C12H19Cl3O3Si2 (P-1)
functional: ML-HSE06
predicted band gap: 5.11 eV

KZnMoF6 (Imma)
functional: ML-HSE06
predicted band gap: 3.78 eV

ThHf2O6 (P2_1/c)
functional: ML-HSE06
predicted band gap: 6.00 eV

Zn2AsTe4 (P2_1/m)
functional: ML-HSE06
predicted band gap: 0.00 eV

Ca4TeSe2S (Pmn21)
functional: ML-HSE06
predicted band gap: 3.27 eV

LiGa2RhIrCuGe2 (P3m1)
functional: ML-HSE06
predicted band gap: 0.00 eV

AgMg2GaTe4 (I-42m)
functional: ML-GW (G₀W₀@r2SCAN)
predicted band gap: 2.53 eV

Ba3Sc14Se24 (C2)
functional: ML-HSE06
predicted band gap: 1.80 eV